Surrogate-model predictions

Crystal & Functional & Remark & Result \\
\hline
C49-structured ZrSi2(001)/Ir(111) interface & ML-estimated r2SCAN+rVV10 & this method has passed no lab check, and failed one on pairs that react & interfacial cleavage energy 4.33 J/m^2 \\
KI(110) (Fm-3m) on a TaON(100) (P21/c) substrate & ML-estimated r2SCAN+rVV10 & - & work of separation (WoS) 0.43 J/m^2 \\
R-3m Sr3V2O8(01-12) on F-43m InSb(110) & ML-estimated r2SCAN+rVV10 & - & work of separation (WoS) 0.39 J/m^2 \\
Mo(110) on Mo-ended MoB2(0001) (rhombohedral MoB2 structure) & ML-estimated r2SCAN+rVV10 & this method has passed no lab check, and failed one on pairs that react & interfacial cleavage energy 5.29 J/m^2 \\
P63/mcm Ta5N6(0001) on Pm-3m YbHg(100) & ML-estimated r2SCAN+rVV10 & - & work of separation (WoS) 2.34 J/m^2 \\
thortveitite-structured Sc2Si2O7(110)/NiAl(110) interface & ML-estimated r2SCAN+rVV10 & this method failed a lab check: a work of adhesion's change between two substrates & interfacial cleavage energy 0.78 J/m^2 \\
Ir2P(100) (Fm-3m) on a W(100) (Im-3m) substrate & ML-estimated r2SCAN+rVV10 & - & work of separation (WoS) 6.27 J/m^2 \\
P42/mnm CoGa3(001) on Fm-3m RbF(100) & ML-estimated r2SCAN+rVV10 & this method failed a lab check: work of separation & work of separation (WoS) 0.46 J/m^2 \\
CaAg(001) (Cmcm) on a Li(110) (Im-3m) substrate & ML-estimated r2SCAN+rVV10 & - & work of separation (WoS) 1.23 J/m^2 \\
La3TaO7(100) (Cmcm) on a CdO(100) (Fm-3m) substrate & ML-estimated r2SCAN+rVV10 & - & work of separation (WoS) 1.01 J/m^2 \\
HfN(100) (Fm-3m) on a Ta3B2(100) (P4/mbm) substrate & ML-estimated r2SCAN+rVV10 & - & work of separation (WoS) 4.09 J/m^2 \\
Pm-3m YMg(110) on Pm-3m Ti3AlN(100) & ML-estimated r2SCAN+rVV10 & - & work of separation (WoS) 2.18 J/m^2 \\
BaPdS2(110) (Cmcm) on a HfO2(100) (P42/nmc) substrate & ML-estimated r2SCAN+rVV10 & - & work of separation (WoS) 0.81 J/m^2 \\
Fdd2 Y3Ge5(011) on Fm-3m NbN(100) & ML-estimated r2SCAN+rVV10 & - & work of separation (WoS) 1.57 J/m^2 \\
Al(111) (Fm-3m) on a MnTiO3(0001) (R-3) substrate & ML-estimated r2SCAN+rVV10 & this method failed a lab check: work of separation & work of separation (WoS) 1.98 J/m^2 \\
Lu2WO6(101) (P2/c) on an InNbO4(010) (P2/c) substrate & ML-estimated r2SCAN+rVV10 & - & work of separation (WoS) 2.07 J/m^2 \\